SiTeSe (Pnna, No. 52) by ML-DD-r²SCANH with spin-orbit coupling -> estimated electronic band gap 2.49 eV
K2V6In2Sn3Br26 (C2/m, No. 12) by ML-HSE06 hybrid DFT -> estimated electronic band gap 1.51 eV
Cu2ZnSnTe2S2 (Pmn21) by ML-HSE06 hybrid DFT -> estimated electronic band gap 0.79 eV
Li2Mo3Se4 (P-1, No. 2) by ML-DD-r²SCANH with spin-orbit coupling -> estimated electronic band gap 1.80 eV
AgBiSn2S4 (P2/m, No. 10) by ML-HSE06 hybrid DFT -> estimated electronic band gap 0.00 eV
Bi6Te3Pd3Pt2Rh (Pmc2_1, No. 26) by ML-HSE06 hybrid DFT -> estimated electronic band gap 0.00 eV
MgCaGe2P4 (I-4, No. 82) by an ML model of an optimally tuned hybrid with spin-orbit coupling -> estimated electronic band gap 2.02 eV
Li6(BO4)(BO3) (Pc, No. 7) by ML-HSE06 hybrid DFT -> estimated electronic band gap 5.84 eV